ML estimates

[ML-DFT-r2SCAN] NiAl on GaSb(110): interfacial energy γ = 1.19 J m⁻²